Estimates for ideal, clean interfaces

formula	method	remark	result
Zn₂SnO₄(100) [spinel (110)] grown on SrAs(101̄0)	surrogate r2SCAN+rVV10	-	ideal work of separation (W_sep) 2.51 J m⁻²
Sc₂O₂S(0001) grown on BaI₂(001)	surrogate r2SCAN+rVV10	-	ideal work of separation (W_sep) 0.28 J m⁻²
Pnma Pt3Ge2(100) on Fm-3m Ir(110)	surrogate r2SCAN+rVV10	-	ideal work of separation (W_sep) 4.16 J m⁻²
Rh(111) grown on CoGa(111)	surrogate r2SCAN+rVV10	-	ideal work of separation (W_sep) 4.34 J m⁻²
AgGaSe₂(103) grown on RuAs₂(010)	surrogate r2SCAN+rVV10	-	ideal work of separation (W_sep) 0.95 J m⁻²
Cmcm Pd3Te2(110) on Fm-3m Ir2P(111)	surrogate r2SCAN+rVV10	-	ideal work of separation (W_sep) 2.61 J m⁻²
Au(001) on Mo2B(101) (CuAl2 structure)	surrogate r2SCAN+rVV10	this method has passed no lab check, and failed one on pairs that react	separation work 3.44 J m⁻²
InGaN₂(110) [wurtzite (10-10)] grown on KErTe₂(101̄1)	surrogate r2SCAN+rVV10	-	ideal work of separation (W_sep) 0.77 J m⁻²
Immm Nb3B4(001) on Fd-3m Ag2MoO4(110)	surrogate r2SCAN+rVV10	this method failed a lab check: work of separation	ideal work of separation (W_sep) 2.8 J m⁻²
Co₂MnSi(110) grown on TiTc(111)	surrogate r2SCAN+rVV10	-	ideal work of separation (W_sep) 4.23 J m⁻²
Zr₃Al₃C₅(0001) grown on PbSb₂O₆(112̄0)	surrogate r2SCAN+rVV10	this method failed a lab check: work of separation	ideal work of separation (W_sep) 3.01 J m⁻²
TaRu(101) grown on Ga₄GeO₈(001)	surrogate r2SCAN+rVV10	this method failed a lab check: work of separation	ideal work of separation (W_sep) 2.87 J m⁻²
Ir₂P(110) grown on Cu(110)	surrogate r2SCAN+rVV10	-	ideal work of separation (W_sep) 3.09 J m⁻²
Ta(110) on MoN-ended MoN(11−20) (δ-MoN structure)	surrogate r2SCAN+rVV10	this method has passed no lab check, and failed one on pairs that react	separation work 4.88 J m⁻²
Cmc21 MoP2(010) on R-3m Bi(01-12)	surrogate r2SCAN+rVV10	-	ideal work of separation (W_sep) 0.71 J m⁻²
Mo₅Si₃(100) grown on Pt(100)	surrogate r2SCAN+rVV10	-	ideal work of separation (W_sep) 5.19 J m⁻²
Co₂Al₉(001) grown on Na(100)	surrogate r2SCAN+rVV10	-	ideal work of separation (W_sep) 1.12 J m⁻²
Ba₃SnO(100) grown on MnPt(001)	surrogate r2SCAN+rVV10	-	ideal work of separation (W_sep) 1.92 J m⁻²
R-3c NdAlO3(11-20) on F-43m ScNiBi(110)	surrogate r2SCAN+rVV10	-	ideal work of separation (W_sep) 1.35 J m⁻²
PdTe(0001) grown on SrMg(100)	surrogate r2SCAN+rVV10	-	ideal work of separation (W_sep) 2.65 J m⁻²
CuAl(101̄) grown on cubic PbTiO₃(100)	surrogate r2SCAN+rVV10	this method failed a lab check: work of separation	ideal work of separation (W_sep) 1.86 J m⁻²
Fm-3m PbTe(100) on Pn-3m SiC2N4(110)	surrogate r2SCAN+rVV10	-	ideal work of separation (W_sep) 0.22 J m⁻²
MgAu(110) grown on BaSnF₆(112̄0)	surrogate r2SCAN+rVV10	this method failed a lab check: work of separation	ideal work of separation (W_sep) 0.64 J m⁻²
PaAs₂(001) grown on RuO₂(110)	surrogate r2SCAN+rVV10	-	ideal work of separation (W_sep) 2.73 J m⁻²